Surrogate-model predictions

Task: estimate the ML-predicted r²SCAN+rVV10 result for a film of TaC (100) (Fm-3m) on KBr (110) (Fm-3m) (remark: this method failed a lab check: work of separation).
Answer: ideal work of separation (W_sep) 0.46 J m⁻²

Q: What does ML-predicted r²SCAN+rVV10 give for a film of Pd3B (001) (Pnma) on Cu6Sn5 (001) (C2/c)?
A: The ideal work of separation (W_sep) is 2.76 J m⁻².

Q: What does ML-predicted r²SCAN+rVV10 give for a film of Mg2Ge (110) (Fm-3m) on KAs (001) (P212121)?
A: The ideal work of separation (W_sep) is 0.43 J m⁻².

Task: estimate the ML-predicted r²SCAN+rVV10 result for P63/mmc Ti2InN(0001) on I4/mcm TiSb2(101).
Answer: ideal work of separation (W_sep) 3.45 J m⁻²

Q: What does ML-predicted r²SCAN+rVV10 give for a film of LuMg (100) (Pm-3m) on Al2Ge2O7 (100) (C2/c) (remark: this method failed a lab check: work of separation)?
A: The ideal work of separation (W_sep) is 4.1 J m⁻².

Q: What does ML-predicted r²SCAN+rVV10 give for a film of TaP (001) (I41md) on TaS3 (10-2) (P21/m)?
A: The ideal work of separation (W_sep) is 3.01 J m⁻².

Q: What does ML-predicted r²SCAN+rVV10 give for Hf (0001) deposited on ruthenium diboride-structured RuB2 (210) (remark: this method has passed no lab check, and failed one on pairs that react)?
A: The separation work is 5.01 J m⁻².

Q: What does ML-predicted r²SCAN+rVV10 give for a film of Ni3Si (111) (Pm-3m) on Fe2B (211) (I4/mcm)?
A: The ideal work of separation (W_sep) is 4.39 J m⁻².

Task: estimate the ML-predicted r²SCAN+rVV10 result for a film of Au (110) (Fm-3m) on FeAl3Si2 (110) (Pbcn).
Answer: ideal work of separation (W_sep) 2.71 J m⁻²

Q: What does ML-predicted r²SCAN+rVV10 give for a film of HgIn (10-14) (R-3m) on ZrSi2 (010) (Cmcm)?
A: The ideal work of separation (W_sep) is 2.02 J m⁻².

Q: What does ML-predicted r²SCAN+rVV10 give for Pm-3m Cu3Au(100) on Pm-3m NdCd(100)?
A: The ideal work of separation (W_sep) is 3.16 J m⁻².

Task: estimate the ML-predicted r²SCAN+rVV10 result for a film of Th (111) (Fm-3m) on SnO2 (100) (P42/mnm) (remark: this method failed a lab check: work of separation).
Answer: ideal work of separation (W_sep) 5 J m⁻²

Q: What does ML-predicted r²SCAN+rVV10 give for a film of BaTiO3 (11-20) (R3m) on BiCuS2 (001) (Pnma)?
A: The ideal work of separation (W_sep) is 0.47 J m⁻².

Q: What does ML-predicted r²SCAN+rVV10 give for a film of DyH2 (111) (Fm-3m) on Ti2GaN (0001) (P63/mmc)?
A: The ideal work of separation (W_sep) is 2.51 J m⁻².

Q: What does ML-predicted r²SCAN+rVV10 give for a film of Al (110) (Fm-3m) on Sr2Ge (001) (Pnma) (remark: this method failed a lab check: work of separation)?
A: The ideal work of separation (W_sep) is 1.17 J m⁻².

Q: What does ML-predicted r²SCAN+rVV10 give for P6/mmm AlB2(10-12) on Fmmm Rb2P3(111) (remark: this method failed a lab check: work of separation)?
A: The ideal work of separation (W_sep) is 0.83 J m⁻².

Task: estimate the ML-predicted r²SCAN+rVV10 result for a film of LaH2 (111) (Fm-3m) on PtSi (101) (Pnma).
Answer: ideal work of separation (W_sep) 2.46 J m⁻²

Task: estimate the ML-predicted r²SCAN+rVV10 result for a film of AuSn4 (001) (Ccce) on ScPt (110) (Pm-3m).
Answer: ideal work of separation (W_sep) 1.67 J m⁻²

Task: estimate the ML-predicted r²SCAN+rVV10 result for Li (110) deposited on TiO2 (100) (rutile type) (remark: this method failed a lab check: a work of adhesion's change between two substrates).
Answer: separation work 1.81 J m⁻²

Q: What does ML-predicted r²SCAN+rVV10 give for a film of Zr5Al3C (0001) (P63/mcm) on Ag2BaSnS4 (100) (I222) (remark: this method failed a lab check: work of separation)?
A: The ideal work of separation (W_sep) is 2.46 J m⁻².

Q: What does ML-predicted r²SCAN+rVV10 give for a film of Cu3Au (110) (Pm-3m) on MgSc2S4 (110) (Fd-3m) (remark: this method failed a lab check: work of separation)?
A: The ideal work of separation (W_sep) is 1.31 J m⁻².

Task: estimate the ML-predicted r²SCAN+rVV10 result for a film of TiC (100) (Fm-3m) on Cu3PSe4 (010) (Pmn21) (remark: this method failed a lab check: work of separation).
Answer: ideal work of separation (W_sep) 1.02 J m⁻²

Task: estimate the ML-predicted r²SCAN+rVV10 result for a film of RbTmO2 (10-11) (R-3m) on Ga2Te5 (101) (I4/m).
Answer: ideal work of separation (W_sep) 0.96 J m⁻²

Task: estimate the ML-predicted r²SCAN+rVV10 result for a film of MoTe2 (0001) (P63/mmc) on B6P (0001) (R-3m).
Answer: ideal work of separation (W_sep) 0.8 J m⁻²